Values estimated by a neural network for possibly hypothetical materials (not simulated directly)

We ran ML-r2SCAN meta-GGA on orthorhombic Hf3CO4 [Cmcm, #63] and found that its ion-clamped dielectric constant (r²SCAN) is 5.26.
We ran ML-r2SCAN meta-GGA on Ta3Ga2Sb6PO28 [P-1] and found that its ion-clamped dielectric constant (r²SCAN) is 4.27.